Sr2TeSe (R-3m), (10-14) surface by ML-r²SCAN+rVV10 → ionization energy 4.58 eV
Hg₄SeTe₃(1 1 0) slab (Pmn2₁, no. 31) by ML-r²SCAN+rVV10 → ionization energy 5.19 eV
CdIn₄P₄Se(11-20) slab (R3m, no. 160) by ML-r2SCAN → ionization energy 5.52 eV
barium hafnium ruthenium oxide (Ba₃HfRu₂O₉) (P6₃/mmc, no. 194), (10-10) facet by ML-r2SCAN → ionization energy 2.99 eV
AgTaO3 (Pnma), (111) surface by ML-r2SCAN → ionization energy 5.99 eV
sodium bismuth tantalum oxide (Na₄Bi₃TaO₁₂) (P-1, no. 2), (1 1 1) facet by ML-r2SCAN → ionization energy 5.81 eV
Rb8Zn7TiO16 (C2/m), (120) surface by ML-r2SCAN → ionization energy 3.37 eV
Ba₃CaTe₂S₃(10-10) slab (P6₃/m, no. 176) by ML-r²SCAN+rVV10 → ionization energy 3.70 eV
NaHgTeI(1 1 1) slab (Pmma, no. 51) by ML-r²SCAN+rVV10 → ionization energy 5.48 eV
Ho2TeS2 (Immm), (111) surface by ML-r²SCAN+rVV10 (remark: 4f levels left out) → ionization energy 5.62 eV
calcium cadmium mercury oxide (Ca₆CdHgO₈) (Cmmm, no. 65), (2 0 1) facet by ML-r2SCAN → ionization energy 4.14 eV
potassium metagermanate(1 1 -1) slab (C2/m, no. 12) by ML-r2SCAN → ionization energy 4.31 eV